Calculated results with some random noise added

Task: estimate the approximate HSE result for a magnesium–tin defect pair (MgHf–SnHf) in monoclinic hafnium(IV) oxide.
Answer: binding energy E$_b$ (energy released on pairing) for neutral pair from neutral constituents 0.08 eV

Q: What does approximate HSE give for sulfur substituting for carbon adjacent to vanadium substituting for silicon in 4H-carborundum?
A: The binding energy E$_b$ (energy released on pairing) for E$_F$ = E$_v$ + E$_g$/2 is 1.74 eV.